# ML estimates for known or invented materials (not calculations)

Within ML-DFT (r2SCAN), Tb4NiPd3 (Pmm2, no. 25) is found to have a speed of sound (transverse waves) of 1.64 km/s. BaTiSi2O7 (P4/mbm, no. 127) was studied in ML-DFT (r2SCAN), where its band gap pressure coefficient equals 26 meV/GPa. Ti2S3 (C2/m) was studied in ML-DFT (r2SCAN), where its total solar absorptance of an opaque surface equals 57.7 %. Sb6CrO12 (P-1) was studied in ML-DFT (r2SCAN), where its density equals 5.60 g/cm3. Within ML-r2SCAN+rVV10, LaMn3 (P21/m, no. 11) is found to have a ħω_p,min of 1.18 eV. Cu2TiSn (P4/mmm, no. 123) was studied in ML-DFT (r2SCAN), where its mean-field estimate of the ordering temperature equals 260 K. Within ML-r2SCAN+rVV10, AgLuS2 (Pnma, no. 62) (absolute temperature 300 K) is found to have a c-axis lattice thermal conductivity of 1.06 W/(m K). Fr4VP3PdO13 (P212121) (at 300 K) was studied in ML-DFT (r2SCAN), where its wavenumber below which vibrational modes carry 50% of the heat current equals 30.9 cm^-1. Sr2Rh5Si4 (Fmmm, no. 69) was studied in ML-DFT (r2SCAN), where its θD equals 377 K. Within ML-DFT (r2SCAN), AgInZn (P63/mmc, no. 194) is found to have a ρ × λ (best axis) of 9.5 ×10⁻¹⁶ Ω m². NaPbMnCl6 (C2, no. 5) was studied in ML-r2SCAN+U, where its bulk modulus divided by modulus of rigidity equals 2.53. MnPd7Nb8O28 (C2, no. 5) was studied in ML-r2SCANh, where its saturation magnetic polarisation Js equals 0.054 T.